# Approximate values from a learned model for materials that may not exist (not simulated directly)

When amorphous hafnium tin indium oxide (Hf₀.₄₃Sn₀.₃₂In₀.₂₅O₁.₈₇₅) is calculated with ML-r2SCAN+rVV10 (remark: a learned potential made the glass), the elastic modulus (E) is 130 GPa.
When amorphous indium tin zinc magnesium oxide (In₀.₄₃Sn₀.₂₂Zn₀.₁₉Mg₀.₁₆O₁.₄₃₅) is calculated with ML-r2SCAN+rVV10 (remark: a learned potential made the glass), the elastic modulus (E) is 114 GPa.
When Zr-Sn amorphous alloy (34 at.% Sn, balance Zr) is calculated with ML-r2SCAN+rVV10 (remark: a learned potential made the glass), the elastic modulus (E) is 93 GPa.
We ran ML-r2SCAN+rVV10 on amorphous zinc tungsten germanium oxide (Zn₀.₅₅W₀.₂₇Ge₀.₁₈O₁.₇₂) (remark: a learned potential made the glass) and found that its elastic modulus (E) is 61 GPa.
When amorphous Sb11Ga10Se79 is calculated with ML-r2SCAN+rVV10 (remark: a learned potential made the glass), the elastic modulus (E) is 17.6 GPa.
When Fe-Co-P amorphous alloy (15 at.% Co and 7 at.% P, balance Fe) is calculated with ML-r2SCAN meta-GGA (remark: a learned potential made the glass; the modulus is about 15% above a fully relaxed glass's), the elastic modulus (E) is 149 GPa.
When amorphous indium germanium lead gallium oxide (In₀.₄₉Ge₀.₂₅Pb₀.₁₄Ga₀.₁₂O₁.₅₅₅) is calculated with ML-r2SCAN+rVV10 (remark: a learned potential made the glass), the elastic modulus (E) is 79 GPa.
When amorphous B42Al37Ca17Zr4 oxide is calculated with ML-r2SCAN+rVV10 (remark: a learned potential made the glass), the elastic modulus (E) is 76 GPa.
We ran ML-r2SCAN+rVV10 on a-Te-S-Ge (19 at.% S and 16 at.% Ge, balance Te) (remark: a learned potential made the glass) and found that its elastic modulus (E) is 18.9 GPa.
We ran ML-r2SCAN+rVV10 on amorphous Ti81Ba13Ta6 oxide (remark: a learned potential made the glass) and found that its elastic modulus (E) is 103 GPa.
We ran ML-r2SCAN+rVV10 on amorphous tantalum barium tellurium tungsten oxide (Ta₀.₄₆Ba₀.₂₄Te₀.₁₇W₀.₁₃O₂.₁₂) (remark: a learned potential made the glass) and found that its elastic modulus (E) is 53 GPa.
We ran ML-r2SCAN meta-GGA on W-P-Al-Y amorphous alloy (14 at.% P, 14 at.% Al and 13 at.% Y, balance W) (remark: a learned potential made the glass; the modulus is about 15% above a fully relaxed glass's) and found that its elastic modulus (E) is 160 GPa.
When a-Te-Se-Sb (38 at.% Se and 17 at.% Sb, balance Te) is calculated with ML-r2SCAN+rVV10 (remark: a learned potential made the glass), the elastic modulus (E) is 18.9 GPa.
When a-Te-Cu-Ge (27 at.% Cu and 13 at.% Ge, balance Te) is calculated with ML-r2SCAN+rVV10 (remark: a learned potential made the glass), the elastic modulus (E) is 28.6 GPa.
When amorphous Si85C15 oxynitride with 91% N is calculated with ML-r2SCAN+rVV10 (remark: a learned potential made the glass), the elastic modulus (E) is 240 GPa.
We ran ML-r2SCAN meta-GGA on Ni-Ti-B amorphous alloy (40 at.% Ti and 18 at.% B, balance Ni) (remark: a learned potential made the glass; the modulus is about 15% above a fully relaxed glass's) and found that its elastic modulus (E) is 141 GPa.
When a-W-Ge (47 at.% Ge, balance W) is calculated with ML-r2SCAN meta-GGA (remark: a learned potential made the glass; the modulus is about 15% above a fully relaxed glass's), the elastic modulus (E) is 134 GPa.
We ran ML-r2SCAN+rVV10 on a-SiCaON (27.5 at.% Si, 14.2 at.% Ca, 36.8 at.% O and 21.6 at.% N) (remark: a learned potential made the glass) and found that its elastic modulus (E) is 106 GPa.
When amorphous hafnium barium oxide (Hf₀.₆₃Ba₀.₃₇O₁.₆₃) is calculated with ML-r2SCAN+rVV10 (remark: a learned potential made the glass), the elastic modulus (E) is 80 GPa.
When a-B-Ta-Al (27 at.% Ta and 17 at.% Al, balance B) is calculated with ML-r2SCAN meta-GGA (remark: a learned potential made the glass; the modulus is about 15% above a fully relaxed glass's), the elastic modulus (E) is 239 GPa.
We ran ML-r2SCAN+rVV10 on a-Hf-Si-Sr-O (cation ratio Hf:Si:Sr = 84:11:5) (remark: a learned potential made the glass) and found that its elastic modulus (E) is 133 GPa.
When a-Te-Si-In (41 at.% Si and 6 at.% In, balance Te) is calculated with ML-r2SCAN+rVV10 (remark: a learned potential made the glass), the elastic modulus (E) is 24.0 GPa.
When a-SiYWON (18.1 at.% Si, 11.4 at.% Y, 9.8 at.% W, 17 at.% O and 43.7 at.% N) is calculated with ML-r2SCAN+rVV10 (remark: a learned potential made the glass), the elastic modulus (E) is 143 GPa.
When a-SiAlSrON (33.5 at.% Si, 5.3 at.% Al, 2 at.% Sr, 23.7 at.% O and 35.5 at.% N) is calculated with ML-r2SCAN+rVV10 (remark: a learned potential made the glass), the elastic modulus (E) is 172 GPa.
We ran ML-r2SCAN meta-GGA on Co-Y-Fe amorphous alloy (17 at.% Y and 8 at.% Fe, balance Co) (remark: a learned potential made the glass; the modulus is about 15% above a fully relaxed glass's) and found that its elastic modulus (E) is 105 GPa.
We ran ML-r2SCAN+rVV10 on amorphous lanthanum aluminum zirconium scandium oxide (La₀.₆₂Al₀.₂Zr₀.₀₉Sc₀.₀₉O₁.₅₄₅) (remark: a learned potential made the glass) and found that its elastic modulus (E) is 92 GPa.
When amorphous Sb15As21Se64 is calculated with ML-r2SCAN+rVV10 (remark: a learned potential made the glass), the elastic modulus (E) is 16.3 GPa.
When a-Al-Ti-O (cation ratio Al:Ti = 91:9) is calculated with ML-r2SCAN+rVV10 (remark: a learned potential made the glass), the elastic modulus (E) is 160 GPa.
We ran ML-r2SCAN+rVV10 on amorphous silicon yttrium boron oxide (Si₀.₆₉Y₀.₁₆B₀.₁₅O₁.₈₄₅) (remark: a learned potential made the glass) and found that its elastic modulus (E) is 63 GPa.
When amorphous indium tin scandium zinc oxide (In₀.₆₂Sn₀.₁₈Sc₀.₁₃Zn₀.₀₇O₁.₅₅₅) is calculated with ML-r2SCAN+rVV10 (remark: a learned potential made the glass), the elastic modulus (E) is 114 GPa.
We ran ML-r2SCAN meta-GGA on Fe-B-W amorphous alloy (32 at.% B and 7 at.% W, balance Fe) (remark: a learned potential made the glass; the modulus is about 15% above a fully relaxed glass's) and found that its elastic modulus (E) is 212 GPa.
We ran ML-r2SCAN+rVV10 on amorphous Si42Ga31Zn27 oxide (remark: a learned potential made the glass) and found that its elastic modulus (E) is 77 GPa.